Calculated results with some random noise added

1. zinc-blende GaAs, As on the Ga site paired with substitutional Sn on the Ga sublattice: approximate HSE06 binding energy associated with As_Ga(+1) + Sn_Ga(+1) → As_Ga–Sn_Ga(+2) -0.46 eV
2. α-Al2O3, C replacing an O atom next to a Ge_Al substitution: approximate HSE06 reaction energy gain for C_O(0) + Ge_Al(+1) → C_O–Ge_Al(+1) 0.73 eV
3. wurtzite GaN (P63mc), Li_Ga-Mn_Ga complex: approximate HSE06 stabilization energy of the pair in Li_Ga(-2) + Mn_Ga(0) → Li_Ga–Mn_Ga(-2) 0.52 eV
4. diamond cubic Si (Fd-3m), 1NN complex of an interstitial Fe atom with one Zn atom in place of a host Si atom: approximate HSE06 binding energy, neutral complex from neutral partners 1.92 eV
5. HfZrO4 (Pc), empty Hf lattice site directly beside substitutional Ta on the Hf site, an ordered alloy: approximate HSE06 (remark: the host may rearrange around Ta_Hf–v_Hf(0); v_Hf(0) can rearrange into a lower defect; the host may rearrange around v_Hf(0); v_Hf can rearrange into a lower defect) E_B (neutral) 3.17 eV
6. 4H-SiC, nearest-neighbor pair of an O atom occupying a C site and substitutional C on the Si sublattice: approximate HSE06 fixed-charge binding energy (q = +1) 2.62 eV
7. m-HfO2, Sc at a Hf site paired with W substituting for Hf: approximate HSE06 pair binding energy at total charge +2 0.22 eV
8. baddeleyite (ZrO2), C_O-Sr_Zr complex: approximate HSE06 binding energy (positive if they attract) (C_O(-2) + Sr_Zr(-2) → C_O–Sr_Zr(-4)) -0.99 eV
9. rutile GeO2, F_O substitutional defect and an empty Ge lattice site on neighbouring sites: approximate HSE06 (remark: F_O–v_Ge can rearrange into a lower defect; v_Ge(-4) may not be converged; v_Ge can rearrange into a lower defect) pair binding energy for a Fermi level at the conduction band's bottom 2.4 eV
10. bixbyite In2O3, single O vacancy directly beside the Si-on-In substitution: approximate HSE06 binding energy for E_F pinned at the conduction band's bottom 0.68 eV
11. α-quartz SiO2, single O interstitial and the O_i defect side by side: approximate HSE06 binding energy (positive if they attract) (O_i(-1) + O_i(0) → O_i–O_i(-1)) 2.13 eV
12. fluorite CaF2, Y substituting for Ca paired with an extra F atom between lattice sites at nearest-neighbour distance: approximate HSE06 energy gain upon Y_Ca(+1) + F_i(0) → Y_Ca–F_i(+1) 0.5 eV
13. beta-Ga2O3 (C2/m), complex of Ca at a site normally held by Ga and Zn occupying one Ga site at nearest-neighbour separation: approximate HSE06 binding energy (attraction positive) for Ca_Ga(-1) + Zn_Ga(-1) → Ca_Ga–Zn_Ga(-2) -0.69 eV
14. anatase TiO2, nearest-neighbor pair of a N_O substitution and Mg substituting for Ti: approximate HSE06 fixed-charge binding energy for Mg_Ti(-2) + N_O(-1) → Mg_Ti–N_O(-3) -0.36 eV